Estimates from a network trained on simulations for materials that may not exist (not calculations)

| Crystal | Symmetry | Method | Interband part of Im ε(ω) at a photon energy of 0.75 eV |
|---|---|---|---|
| AuZrSb2 | Amm2 | ML-DFT-r2SCAN | 32 |
| GaNbMn2 | Fm-3m | ML-DFT-r2SCAN | 33 |
| In2AuLaGe | I4mm | ML-DFT-r2SCAN | 49 |
| Ga4Mg3Hf6O6 | P42/mmc | ML-DFT-r2SCAN | 19 |